Machine-learning estimates, not calculations

TiSi(001)/Lu2Si2O7(010) junction by ML-r2SCAN+rVV10 (remark: this method failed a lab check: work of separation) => work of separation 1.44 J/m²
TiB(101)/Pr2O2Se(01-11) junction by ML-r2SCAN+rVV10 (remark: this method failed a lab check: work of separation) => work of separation 2.07 J/m²
P63/mmc Tb(0001) on C2/m AlNbO4(110) by ML-r2SCAN+rVV10 (remark: this method failed a lab check: work of separation) => work of separation 2.48 J/m²
NbAs(001)/Co2MnSi(110) junction by ML-r2SCAN+rVV10 => work of separation 4.3 J/m²